Estimated by a model fitted to DFT

Q: What does ML-estimated r2SCAN+rVV10 give for SrP(10-10) with a CaI2(0001) overlayer?
A: The work of separation W_sep is 0.29 J/m2.

Task: estimate the ML-estimated r2SCAN+rVV10 result for Au(001) deposited on layered boron nitride-type BN(0001) (remark: this method failed its lab check).
Answer: work of separation W_sep 0.48 J/m2

Task: estimate the ML-estimated r2SCAN+rVV10 result for V(110) on C-ended Ti3AlC(111) (antiperovskite structure) (remark: this method has passed no lab check, and failed one on pairs that react).
Answer: work of separation W_sep 5.46 J/m2

Task: estimate the ML-estimated r2SCAN+rVV10 result for TbVO4(110) with a cubic TaN(100) overlayer (remark: this method failed a lab check: work of separation).
Answer: work of separation W_sep 1.62 J/m2

Q: What does ML-estimated r2SCAN+rVV10 give for NdHg(111) with a Ti3O(0001) overlayer?
A: The work of separation W_sep is 3.03 J/m2.

Q: What does ML-estimated r2SCAN+rVV10 give for WN(10-10) with a PrMg(110) overlayer?
A: The work of separation W_sep is 2.76 J/m2.

Task: estimate the ML-estimated r2SCAN+rVV10 result for hexagonal Co(0001) with a TiSi2(001) [Fddd] overlayer.
Answer: work of separation W_sep 4.32 J/m2

Task: estimate the ML-estimated r2SCAN+rVV10 result for GdAlO3(001) with an Ir2Si(010) overlayer (remark: this method failed a lab check: work of separation).
Answer: work of separation W_sep 1.82 J/m2

Task: estimate the ML-estimated r2SCAN+rVV10 result for BP(110) with a Sn(100) overlayer (remark: this method failed a lab check: work of separation).
Answer: work of separation W_sep 1.32 J/m2

Q: What does ML-estimated r2SCAN+rVV10 give for PdAs2(111) with a PdTe2(0001) overlayer?
A: The work of separation W_sep is 1.3 J/m2.

Task: estimate the ML-estimated r2SCAN+rVV10 result for ZnGeN2(010) with a TiAl3(112) overlayer (remark: this method failed a lab check: work of separation).
Answer: work of separation W_sep 2.78 J/m2

Q: What does ML-estimated r2SCAN+rVV10 give for TiO2(112) [I4_1/amd] with an Y4C5(100) overlayer (remark: this method failed a lab check: work of separation)?
A: The work of separation W_sep is 1.58 J/m2.

Q: What does ML-estimated r2SCAN+rVV10 give for NiSb(0001) with a Mg(10-11) overlayer?
A: The work of separation W_sep is 2.43 J/m2.

Q: What does ML-estimated r2SCAN+rVV10 give for BaMoO3(110) with a Ta3Al2C(110) overlayer?
A: The work of separation W_sep is 2.63 J/m2.

Task: estimate the ML-estimated r2SCAN+rVV10 result for In4Sn3O12(100) with a Rh(110) overlayer (remark: this method failed a lab check: work of separation).
Answer: work of separation W_sep 2.03 J/m2

Q: What does ML-estimated r2SCAN+rVV10 give for Fm-3m Ag(110) on Fm-3m CdF2(111) (remark: this method failed a lab check: work of separation)?
A: The work of separation W_sep is 0.73 J/m2.

Task: estimate the ML-estimated r2SCAN+rVV10 result for Fe3O4(100) with an AlB2-type YSi2(10-10) overlayer.
Answer: work of separation W_sep 1.9 J/m2

Q: What does ML-estimated r2SCAN+rVV10 give for Pm-3m LaCd(111) on P63/mmc MoS2(0001) (remark: this method failed a lab check: work of separation)?
A: The work of separation W_sep is 1.33 J/m2.

Q: What does ML-estimated r2SCAN+rVV10 give for ZnRh2O4(100) with a LiBr(100) overlayer?
A: The work of separation W_sep is 0.81 J/m2.

Q: What does ML-estimated r2SCAN+rVV10 give for Sr2SnS4(010) with a Bi2Ru2O7(110) overlayer (remark: this method failed a lab check: work of separation)?
A: The work of separation W_sep is 0.96 J/m2.

Task: estimate the ML-estimated r2SCAN+rVV10 result for Ar(110) with a FeP2(001) overlayer.
Answer: work of separation W_sep 0.16 J/m2

Task: estimate the ML-estimated r2SCAN+rVV10 result for ScNbO4(010) with a Mg(10-10) overlayer (remark: this method failed a lab check: work of separation).
Answer: work of separation W_sep 1.05 J/m2

Task: estimate the ML-estimated r2SCAN+rVV10 result for InAs(100) with a cubic CsPbBr3(100) overlayer.
Answer: work of separation W_sep 0.69 J/m2

Q: What does ML-estimated r2SCAN+rVV10 give for Pm-3m YMg(100) on Fm-3m NdS(100)?
A: The work of separation W_sep is 1.26 J/m2.

Task: estimate the ML-estimated r2SCAN+rVV10 result for P21 HfZrO4(001) [ferroelectric hafnia (100)] on P4/nmm LiOH(001).
Answer: work of separation W_sep 0.91 J/m2

Task: estimate the ML-estimated r2SCAN+rVV10 result for Cu(110) with a ZrSi(001) overlayer.
Answer: work of separation W_sep 3.34 J/m2

Task: estimate the ML-estimated r2SCAN+rVV10 result for I4/mmm Sr3Ti2O7(001) on Fd-3m Ge(100).
Answer: work of separation W_sep 1.55 J/m2

Q: What does ML-estimated r2SCAN+rVV10 give for TiO(20-1) with an Au(111) overlayer?
A: The work of separation W_sep is 2.47 J/m2.

Task: estimate the ML-estimated r2SCAN+rVV10 result for FeAl6(001) with an In(101) overlayer.
Answer: work of separation W_sep 1.6 J/m2

Q: What does ML-estimated r2SCAN+rVV10 give for Sr4As2O(101) with an AlF3(10-11) overlayer?
A: The work of separation W_sep is 1.38 J/m2.

Q: What does ML-estimated r2SCAN+rVV10 give for Pnma SrNbO3(100) on Pbam Ru5Si3(110)?
A: The work of separation W_sep is 3.09 J/m2.

Task: estimate the ML-estimated r2SCAN+rVV10 result for TiSe(10-10) with a ZrNi3(10-10) overlayer.
Answer: work of separation W_sep 2.38 J/m2